Estimates from a network trained on simulations for real and hypothetical materials:

Crystal & Functional & Remark & Valence band offset Ev(In0.625Al0.25Ga0.125As) − Ev(In0.3125Al0.6875As) [eV] \\
\hline
junction between In0.625Al0.25Ga0.125As and In0.3125Al0.6875As on GaAs(001) & ML-HSE06 + SOC & this method failed a lab check & 0.32 \\